Every entry in this file is a machine-learned estimate of what the listed functional would return, not a calculated or measured result. Some random noise has been added.

In this work, the neutral binding energy (referenced to the two isolated neutral defects, positive if pairing is favoured) for an extra Ta atom between lattice sites in the first coordination shell of Sn substituting for Ge in SiGe, ordered as zinc blende (the real alloy is random) at the estimated HSE06 level is 0.9 eV.
Property: pairing energy (isolated neutral defects minus neutral pair, positive if bound); system: a complex of the Re-on-Si substitution and a single O atom replacing Si at nearest-neighbour separation in silicon; estimated HSE06 value: 2.0 eV.
Modelling the Fe(110)-on-Ni2Si(210) (Co2Si structure) interface carrying 3.2 atoms/nm² of Zr (remark: not checked against measurements) with estimated r2SCAN, one finds that the relaxed separation work (lower of the values for leaving the impurity on the film or on the substrate) is 3.3 J/m2.
Method: estimated HSE06; property: association energy (energy released on pairing, with all species neutral); structure: the 1NN complex of Ni occupying one Si site with an extra Au atom between lattice sites in Si (Fd-3m); value: about 2.4 eV.
Question: For the complex formed when an interstitial Ta atom joins a single Ge4V defect in Si (Fd-3m) (remark: all defects neutral), what is the interstitial-to-cluster binding energy in estimated HSE06? Answer: 2.9 eV.
Estimated HSE06 puts the incremental interstitial binding energy for a single O interstitial trapped by the vacancy-centred Mg3V cluster in Ge (Fd-3m) (remark: all defects neutral) at 3.9 eV.
The estimated r2SCAN value of the interfacial segregation energy for an interface between Ir (fcc) and Si(001) containing the Mo interstitial (remark: an idealized interface) is -2.14 eV.
The estimated HSE06 prediction for the pair binding energy (neutral charge states, negative if unbound) of a pair of adjacent defects in CaF2 comprising the Pd_i defect and the Mo interstitial is 0.7 eV.
Within estimated r2SCAN+rVV10, the relaxed work of adhesion for Bi(0001) bonded to Ga2O3(100) (β-gallia structure) with 12.3 atoms of C per square nanometre in between (remark: this method failed a lab check: a work of adhesion's change between two substrates) comes to 0.2 J/m2.
